Learned estimates of DFT results for real and hypothetical materials.

## Ta<sub>3</sub>Ti<sub>3</sub>V<sub>3</sub>Co<sub>2</sub>W<sub>6</sub> (R-3m, rhombohedral)
ML-DFT-r2SCAN results
G-modulus: 96 GPa

## BaY<sub>2</sub>Ge<sub>2</sub> (I4/mmm, tetragonal)
ML-DFT-r2SCAN results
G-modulus: 24.9 GPa

## HfNpSi5Ru (Amm2)
ML-DFT-r2SCAN results
G-modulus: 88 GPa

## IrP2 (Pbca)
ML-r²SCAN+rVV10 results
G-modulus: 148 GPa